Machine-learning estimates, not calculations

crystal	method	remark	work of separation [J/m²]
Ir(111)/SrF₂(111) interface	ML-estimated r2SCAN+rVV10	this method failed a lab check: a work of adhesion's change between two substrates	0.56
Ca(110) [Fm-3m]/ZrN(100) [Fm-3m]	ML-estimated r2SCAN+rVV10	-	1.11
Au(100) [Fm-3m]/Sr₃Sn₂O₇(100) [Cmcm]	ML-estimated r2SCAN+rVV10	this method failed a lab check: work of separation	0.82
P42/mnm TiO2(101) on Pnma SnSe(100)	ML-estimated r2SCAN+rVV10	-	0.41
LaPb₃(100) [Pm-3m]/V₂AlC(0001) [P6₃/mmc]	ML-estimated r2SCAN+rVV10	-	2.91
MgSiAs₂(001) [I-42d]/KGa₃(112) [I-4m2]	ML-estimated r2SCAN+rVV10	-	1.39
AuZn(100) [Pm-3m]/Cu₂HgSiTe₄(001) [I-42m]	ML-estimated r2SCAN+rVV10	this method failed a lab check: work of separation	1.22
Pt₃Sn(111)/Sn-terminated Zr₂SnC(0001) interface	ML-estimated r2SCAN+rVV10	this method has passed no lab check, and failed one on pairs that react	2.75
LaRhO₃(001) [Pnma]/Cu₃NbS₄(110) [P-43m]	ML-estimated r2SCAN+rVV10	-	1.63
P63/mmc C(0001) on P4/nmm TaMoN(001)	ML-estimated r2SCAN+rVV10	-	0.64
Pna21 ZnSiN2(100) on Pnma Ca2Ge(011)	ML-estimated r2SCAN+rVV10	-	1.93
Ru(10-11) [P6₃/mmc]/Ta₂N(0001) [P-31m]	ML-estimated r2SCAN+rVV10	-	6.91